1. melt-quenched amorphous GaGeSiS (atomic ratio Ga:Ge:Si:S = 43:15:27:15): an ML model of a learned potential density 4.15 g/cm³
2. amorphous SiO2/HfO2 with an oxide layer of 75% Be and 25% Eu: ML-DFT-r2SCAN (remark: a learned potential made the glass; this method failed a lab check; the HfO2 is largely crystalline) threshold shift -0.065 V
3. Cr3Ag on amorphous ZrO2: ML-DFT-r2SCAN (remark: a learned potential made the glass; this method failed a lab check) effective work function 3.97 eV
4. AgYO2 (C2/c), N on O's site, in the growth that favours it most: ML-r2SCAN with HSE06 band edges (remark: further charges may be stable) formation energy with Fermi level in mid gap 4.70 eV